Neural-network predictions for possibly hypothetical materials (not simulated directly)

- monoclinic TaMnO3 (space group C2), 300 K: ML-DFT-r2SCAN isotopically pure κph 5.3 W/(m·K)
- rhombohedral PdMgSr3O6 (space group R-3c), 300 K: ML-DFT-r2SCAN isotopically pure κph 5.7 W/(m·K)